{"compound": "melt-quenched amorphous Si29.8Nb8.4O24.1N37.7", "method": "ML-r2SCAN+rVV10", "remark": "a learned potential made the glass", "density ρ [g cm⁻³]": 3.46}
{"compound": "melt-quenched amorphous barium germanium zinc oxide (Ba0.44Ge0.35Zn0.21O1.35)", "method": "ML-r2SCAN+rVV10", "remark": "a learned potential made the glass", "density ρ [g cm⁻³]": 5.16}
{"compound": "melt-quenched amorphous B-Co-Fe (37 at.% Co and 15 at.% Fe, balance B)", "method": "ML-r2SCAN", "remark": "a learned potential made the glass", "density ρ [g cm⁻³]": 7.18}
{"compound": "melt-quenched amorphous tantalum bismuth titanium oxide (Ta0.54Bi0.29Ti0.17O2.125)", "method": "ML-r2SCAN+rVV10", "remark": "a learned potential made the glass", "density ρ [g cm⁻³]": 7.57}
{"compound": "melt-quenched amorphous S-Ge-Se-As (26 at.% Ge, 25 at.% Se and 22 at.% As, balance S)", "method": "ML-r2SCAN+rVV10", "remark": "a learned potential made the glass", "density ρ [g cm⁻³]": 3.86}
{"compound": "amorphous Ag63Zn21Zr16 oxide", "method": "ML-r2SCAN+rVV10", "remark": "a learned potential made the glass", "density ρ [g cm⁻³]": 6.83}
{"compound": "melt-quenched amorphous silicon aluminum oxynitride (Al/(Si+Al) = 0.27, N/(N+O) = 0.33)", "method": "ML-r2SCAN+rVV10", "remark": "a learned potential made the glass", "density ρ [g cm⁻³]": 2.74}
{"compound": "melt-quenched amorphous Si29.1Al10.4Y2.1O21N37.4", "method": "ML-r2SCAN+rVV10", "remark": "a learned potential made the glass", "density ρ [g cm⁻³]": 3.09}
{"compound": "melt-quenched amorphous Hf25.6Al15O30.9N28.5", "method": "ML-r2SCAN+rVV10", "remark": "a learned potential made the glass", "density ρ [g cm⁻³]": 7.99}
{"compound": "melt-quenched amorphous (B0.38Al0.35Y0.27)2O3", "method": "ML-r2SCAN+rVV10", "remark": "a learned potential made the glass", "density ρ [g cm⁻³]": 3.48}
{"compound": "melt-quenched amorphous La-Ti-Se (33 at.% Ti and 29 at.% Se, balance La)", "method": "ML-r2SCAN+rVV10", "remark": "a learned potential made the glass", "density ρ [g cm⁻³]": 5.72}
{"compound": "melt-quenched amorphous Te-Ge-As-Se (32 at.% Ge, 15 at.% As and 8 at.% Se, balance Te)", "method": "ML-r2SCAN+rVV10", "remark": "a learned potential made the glass", "density ρ [g cm⁻³]": 5.20}
{"compound": "melt-quenched amorphous zinc germanium tin oxide (Zn0.52Ge0.45Sn0.03O1.48)", "method": "ML-r2SCAN+rVV10", "remark": "a learned potential made the glass", "density ρ [g cm⁻³]": 5.00}
{"compound": "amorphous Si95B5 oxynitride with 23% N", "method": "ML-r2SCAN+rVV10", "remark": "a learned potential made the glass", "density ρ [g cm⁻³]": 2.39}
{"compound": "melt-quenched amorphous (Ti0.55Si0.45)O2", "method": "ML-r2SCAN+rVV10", "remark": "a learned potential made the glass", "density ρ [g cm⁻³]": 2.97}
{"compound": "amorphous Si44W41La15 oxide", "method": "ML-r2SCAN+rVV10", "remark": "a learned potential made the glass", "density ρ [g cm⁻³]": 4.44}
{"compound": "melt-quenched amorphous Te-Sb-Ge (24 at.% Sb and 16 at.% Ge, balance Te)", "method": "ML-r2SCAN+rVV10", "remark": "a learned potential made the glass", "density ρ [g cm⁻³]": 5.73}
{"compound": "melt-quenched amorphous S-As-Ag (38 at.% As and 19 at.% Ag, balance S)", "method": "ML-r2SCAN+rVV10", "remark": "a learned potential made the glass", "density ρ [g cm⁻³]": 4.58}
{"compound": "a-Co-P-Si (22 at.% P and 5 at.% Si, balance Co)", "method": "ML-r2SCAN", "remark": "a learned potential made the glass", "density ρ [g cm⁻³]": 7.83}
{"compound": "amorphous Mo80Te20", "method": "ML-r2SCAN", "remark": "a learned potential made the glass", "density ρ [g cm⁻³]": 9.20}
{"compound": "amorphous Fe66Al24Mo10", "method": "ML-r2SCAN", "remark": "a learned potential made the glass", "density ρ [g cm⁻³]": 6.81}
{"compound": "amorphous Ti61Al36B3 oxynitride with 80% N", "method": "ML-r2SCAN+rVV10", "remark": "a learned potential made the glass", "density ρ [g cm⁻³]": 3.80}
{"compound": "melt-quenched amorphous Hf17.6Zr13.7Al6.9O39.6N22.3", "method": "ML-r2SCAN+rVV10", "remark": "a learned potential made the glass", "density ρ [g cm⁻³]": 7.36}
{"compound": "melt-quenched amorphous (Si0.75Hf0.25)O2", "method": "ML-r2SCAN+rVV10", "remark": "a learned potential made the glass", "density ρ [g cm⁻³]": 3.70}
{"compound": "melt-quenched amorphous IGZO (Ga:In:Zn = 66:28:6)", "method": "ML-r2SCAN+rVV10", "remark": "a learned potential made the glass", "density ρ [g cm⁻³]": 5.77}
{"compound": "melt-quenched amorphous Se-Te-Ge-As (26 at.% Te, 25 at.% Ge and 10 at.% As, balance Se)", "method": "ML-r2SCAN+rVV10", "remark": "a learned potential made the glass", "density ρ [g cm⁻³]": 4.71}
{"compound": "amorphous B53Pt32Ge15 oxide", "method": "ML-r2SCAN+rVV10", "remark": "a learned potential made the glass", "density ρ [g cm⁻³]": 4.46}
{"compound": "melt-quenched amorphous aluminum tantalum yttrium oxide (Al0.34Ta0.34Y0.32O1.84)", "method": "ML-r2SCAN+rVV10", "remark": "a learned potential made the glass", "density ρ [g cm⁻³]": 5.95}
{"compound": "a-Mo-B-Ni-Fe (10 at.% B, 8 at.% Ni and 7 at.% Fe, balance Mo)", "method": "ML-r2SCAN", "remark": "a learned potential made the glass", "density ρ [g cm⁻³]": 9.49}
{"compound": "amorphous Fe70Ti19Ni11", "method": "ML-r2SCAN", "remark": "a learned potential made the glass", "density ρ [g cm⁻³]": 7.17}
{"compound": "amorphous La65Si20Zn15 oxide", "method": "ML-r2SCAN+rVV10", "remark": "a learned potential made the glass", "density ρ [g cm⁻³]": 5.65}
{"compound": "melt-quenched amorphous lanthanum yttrium zirconium oxide (La0.37Y0.33Zr0.3O1.65)", "method": "ML-r2SCAN+rVV10", "remark": "a learned potential made the glass", "density ρ [g cm⁻³]": 5.66}